Learned estimates of DFT results for materials that may not exist

We ran ML-r²SCAN on the rhombohedral Al$_{4}$Ni$_{3}$Mn(10$\bar{1}$1) surface (space group No. 166) and found that its electron work function is 4.13 eV.